formula  method  ΔG_seg (bulk → GB) [eV]
solid solution of silicon in cobalt at a temperature of 500 K  ML-DFT-r2SCAN  -0.29
solid solution of selenium in copper at a temperature of 900 K  ML-DFT-r2SCAN  -0.78
solid solution of yttrium in copper at a temperature of 400 K  ML-DFT-r2SCAN  -1.47
Sr in Ir at 700 K  ML-DFT-r2SCAN  -2.28
solid solution of molybdenum in nickel at a temperature of 550 K  ML-DFT-r2SCAN  -0.28
solid solution of tin in tantalum at a temperature of 850 K  ML-DFT-r2SCAN  -0.43
Te in Co at 400 K  ML-DFT-r2SCAN  -0.88
solid solution of iodine in rhodium at a temperature of 650 K  ML-DFT-r2SCAN  -1.31
solid solution of iodine in copper at a temperature of 750 K  ML-DFT-r2SCAN  -1.27
solid solution of niobium in iridium at a temperature of 600 K  ML-DFT-r2SCAN  -0.33
solid solution of iridium in platinum at a temperature of 400 K  ML-DFT-r2SCAN  0.03
solid solution of niobium in ruthenium at a temperature of 800 K  ML-DFT-r2SCAN  -0.32
solid solution of lanthanum in aluminum at a temperature of 450 K  ML-DFT-r2SCAN  -1.82
solid solution of bromine in aluminum at a temperature of 700 K  ML-DFT-r2SCAN  -1.61
solid solution of aluminum in iridium at a temperature of 400 K  ML-DFT-r2SCAN  -0.28
solid solution of zinc in gold at a temperature of 700 K  ML-DFT-r2SCAN  -0.19
solid solution of strontium in molybdenum at a temperature of 450 K  ML-DFT-r2SCAN  -2.25
Li in Cu at 500 K  ML-DFT-r2SCAN  -0.25
solid solution of fluorine in cobalt at a temperature of 400 K  ML-DFT-r2SCAN  -1.32
solid solution of arsenic in cobalt at a temperature of 500 K  ML-DFT-r2SCAN  -0.59
solid solution of oxygen in nickel at a temperature of 900 K  ML-DFT-r2SCAN  -1.26
Ti in Ni at 600 K  ML-DFT-r2SCAN  -0.40
solid solution of rhenium in copper at a temperature of 900 K  ML-DFT-r2SCAN  -0.26
solid solution of bismuth in silver at a temperature of 650 K  ML-DFT-r2SCAN  -0.32